Values estimated by a neural network for materials that may not exist (not calculations)

Calculations on orthorhombic MnCu$_2$Te$_3$(101) (Imm2) with ML-LDA yield an E$_{surf}$ of 0.45 J m-2.
With ML-HSE06, we obtain for a Fe-for-Li substitution ($\mathrm{Fe_{Li}}$) in orthorhombic lithium orthothioborate (Pnma) (remark: further charges may be stable) a trap level E$_t$ − E$_v$ (0/−1) of 4.04 eV.
With ML-r²SCAN+rVV10, we obtain for RbF(100) on a WS$_2$(0001) substrate (remark: this method failed a lab check) an ideal work of separation (W$_{sep}$) of 0.25 J m-2.
Calculations on a neutral Ba vacancy ($\mathrm{V_{Ba}}$) in tetragonal Cu$_2$BaSb$_2$ (I4/mmm) (barium-rich environment) with ML-r2SCAN yield a formation energy E$_f$ of 3.52 eV.
With ML-r2SCAN, we obtain for the cerium cadmium vanadium oxide CeCdV2O8 (I-4m2) an ε(0) of 19.3.
With ML-r²SCAN, quasi-harmonic to first order, we obtain for Ce2Pt9Al16 (P-3m1) a mean linear thermal expansion coefficient at 300 K from r2SCAN of 8.7 ×10⁻⁶ K⁻¹.
With ML-r²SCAN+rVV10 with HSE06 band edges, we obtain for Fm-3m Ar(110) on Pnma LaScO3(001) an E$_v$(Ar) - E$_v$(LaScO$_3$) of -4.88 eV.
With ML-r2SCAN, we obtain for AgMgZnBeAlTe5 (#5) a r2SCAN-calculated ε$_{inf}$ of 7.00.
Calculations on ThGe(100) on a WS$_2$(0001) substrate with ML-r²SCAN+rVV10 (remark: this method failed a lab check) yield an ideal work of separation (W$_{sep}$) of 0.52 J m-2.
With ML-r²SCAN+rVV10, we obtain for the HgCdAsCl homobilayer (remark: this method failed a lab check) a work of adhesion (W$_{ad}$) of 0.368 J m-2.
With ML-r²SCAN+rVV10, we obtain for Tl10Fe3Co2Se10 (P2/c) an average electron effective mass of 3.0 mₑ.
Calculations on Se(10-10) on a La$_4$Ti$_3$O$_{12}$(0001) substrate with ML-r²SCAN+rVV10 (remark: this method failed a lab check) yield an ideal work of separation (W$_{sep}$) of 0.42 J m-2.
With ML-r²SCAN with HSE06 band edges, we obtain for V on Po's site in V2Po2O9 (P21/c) (in the growth that favours it most) (remark: further charges may be stable) a formation energy (E$_F$ = E$_g$/2) of 1.09 eV.
With ML-r²SCAN+rVV10 with HSE06 band edges, we obtain for 1L arsenene/Pt(111) (remark: this method failed a lab check) an E$_c$ − E$_F$ at the interface of 0.91 eV.
With ML-HSE06, we obtain for triclinic GaPSe$_2$S$_2$ (P1) an ion-clamped dielectric constant of 5.75.
With ML-r2SCAN, we obtain for a Pt$_3$Cd electrode on a-Al$_2$O$_3$ (remark: a learned potential made the glass) a work per unit area to separate the interface without relaxation of 1.13 J m-2.
Calculations on amorphous As22Sb17S61 with ML-r²SCAN+D3 (remark: a learned potential made the glass) yield a predicted band gap (tail states excluded) of 1.92 eV.
With ML-r2SCAN, we obtain for monoclinic Al$_2$InAs$_3$ (Cc) an ion-clamped dielectric constant of 9.2.
With ML-r²SCAN with HSE06's shift, we obtain for a-Se$_{0.63}$Ca$_{0.3}$As$_{0.07}$ (remark: a learned potential made the glass; this method failed a lab check) a predicted optical band gap (Tauc) of 2.04 eV.
Calculations on LaAl0.25Sc0.75O3/LaScO3 on NaTaSe3(001) with an ML model of a dielectric-dependent hybrid+SOC (remark: this method failed a lab check) yield an E$_c$(LaScO$_3$) - E$_c$(LaAl$_{0.25}$Sc$_{0.75}$O$_3$) of -0.07 eV.
With ML-r2SCAN, we obtain for cubic Fe$_4$ReTi(311) (F-43m) an E$_{surf}$ of 2.73 J m-2.
With ML-r2SCAN, we obtain for tetragonal SnScSb (P4/nmm) an E$_f$ of -0.55 eV atom⁻¹.
Calculations on tetragonal Rh$_4$Mg$_3$Si(213) (I4$_1$/amd) with ML-r2SCAN yield an electron work function of 4.04 eV.
With ML-r²SCAN with HSE06 band edges, we obtain for Al on Si's site in Sn3SiO8 (Immm) (remark: further charges may be stable) a trap level E$_t$ − E$_v$ (0/−1) of 0.87 eV.